Surrogate-model predictions

ML-predicted r²SCAN+rVV10 gives a film of LaZn₅ (0001) on Ti₂N (210) a W_sep of 2.96 J m-2.
ML-predicted r²SCAN+rVV10 predicts that P-3m1 PdTe2(0001) on Cmcm VB(010) has a W_sep of 2.8 J m-2.
ML-predicted r²SCAN+rVV10 gives a film of cubic TaN (100) on NaRhO₂ (101̄4) (remark: this method failed a lab check: work of separation) a W_sep of 2.9 J m-2.
ML-predicted r²SCAN+rVV10 predicts that Pnma SrSnO3(010) on F-43m TiCoSb(100) has a W_sep of 2.46 J m-2.
ML-predicted r²SCAN+rVV10 gives a film of PtSn (101̄1) on Co₂AlSi₂ (0001) a W_sep of 2.74 J m-2.
ML-predicted r²SCAN+rVV10 predicts that a film of HfTe₅ (010) on LaZn₅ (101̄0) has a W_sep of 1.29 J m-2.
ML-predicted r²SCAN+rVV10 predicts that a film of Cu₃Al (100) on Ta₂AlC (0001) has a W_sep of 4.44 J m-2.
ML-predicted r²SCAN+rVV10 gives I41md NbP(001) on Fm-3m Th(100) a W_sep of 3.31 J m-2.
ML-predicted r²SCAN+rVV10 predicts that a film of Y₃TaO₇ (100) on rhombohedral LaAlO₃ (112̄0) has a W_sep of 1.53 J m-2.
ML-predicted r²SCAN+rVV10 predicts that a film of Ni (110) on ZnO (101̄0) (remark: this method failed a lab check: work of separation) has a W_sep of 1.88 J m-2.
ML-predicted r²SCAN+rVV10 predicts that a film of Ti₆O (0001) on FePt (001) has a W_sep of 5.72 J m-2.
ML-predicted r²SCAN+rVV10 predicts that a film of Sn (110) on NaInSe₂ (101̄4) (remark: this method failed a lab check: work of separation) has a W_sep of 0.44 J m-2.